Neural-network predictions for known or invented materials (not calculations):

ML-r2SCAN+rVV10 run on Sn2AsSe in I41/amd finished: Young modulus = 80 GPa
ML-DFT (PBEsol) run on Co4Al2Ge5 in R-3m finished: Young modulus = 182 GPa
ML-r2SCAN meta-GGA run on BaSc3Al4Pt3 in P42/mcm finished: Young modulus = 95 GPa
ML-r2SCAN meta-GGA run on tau-boride Nb2Co21B6 finished: Young modulus = 295 GPa